Machine-learning estimates, not calculations

Calculations on tetragonal NbTe4(111) on hexagonal PrBr3(10-10) with ML-estimated r2SCAN+rVV10 (remark: this method failed a lab check: work of separation) yield a work of separation of 0.24 J/m².

With ML-estimated r2SCAN+rVV10, we obtain for I41/amd Sn(110) on F-43m SiC(110) (remark: this method failed a lab check: work of separation) a work of separation of 2.14 J/m².

Calculations on P6222 NbSi2(10-11) on Pm-3m NdCd(111) with ML-estimated r2SCAN+rVV10 yield a work of separation of 2.69 J/m².

With ML-estimated r2SCAN+rVV10, we obtain for cubic DyH2(111) on WC-type MoP(10-10) a work of separation of 2.46 J/m².